Estimates only: a machine-learned model predicted what each named method would give, and no value below is a calculation or measurement. Some random noise has been added.

For the binding energy for Pt on the La sublattice and Mn substituting for La in adjacent positions in the hexagonal La2O3 lattice (remark: all defects neutral), the ML-estimated HSE06 value is -0.20 eV.
As for Cu(111) on TaN-ended ε-TaN-type TaN(11-21) with 0.42 ML of S between them (remark: not checked against measurements), the film-substrate work of separation (including relaxation, with the impurity remaining on the surface where it is more stable) with ML-estimated r2SCAN comes out at about 1.4 J/m2.
In the case of interstitial Au in the first coordination shell of one Sr atom in place of a host Al atom in α-Al2O3, the binding energy (drop in energy from two distant neutral defects to one neutral pair) from ML-estimated HSE06 is 2.3 eV.
We report the ML-estimated r2SCAN interfacial segregation energy (energy at the preferred interface site, taking the semiconductor interior as zero) for Se substituting for Si in the interfacial region of Li/SiGe(110) (remark: an idealized interface) as about -2.2 eV.
The predicted association energy (energy released on pairing, with all species neutral) for substitutional C on the S site next to the Cl adatom in monolayer MoS2, using ML-estimated HSE06, is about 2.6 eV.
At the ML-estimated HSE06 level, the neutral-state binding energy for interstitial Zn with Nb on the Si sublattice as its nearest neighbour in Si (Fd-3m) is 3.0 eV.
If ML-estimated HSE06 is used for an extra Ru atom between lattice sites with the W_Ge substitutional defect as its nearest neighbour in SiGe, the resulting neutral-state binding energy is 1.67 eV.
